Values estimated by a neural network for possibly hypothetical materials (not calculations).

Task: estimate the ML-r²SCAN result for Fe₇₀Zr₁₉B₁₁ amorphous alloy (remark: a learned potential made the glass; the modulus is about 15% above a fully relaxed glass's).
Answer: modulus of elasticity 126 GPa

Task: estimate the ML-r²SCAN result for a (111̄) slab of O₆ScTa₂ in P2₁/c, #14.
Answer: electron work function 3.6 eV

Q: What does ML-r²SCAN give for LaNi3 on GaN(0001)?
A: The interfacial energy σ is 0.7 J/m2.

Task: estimate the ML-r²SCAN result for Sc6TiPd2 in P-62m.
Answer: predicted bandgap energy 0.0 eV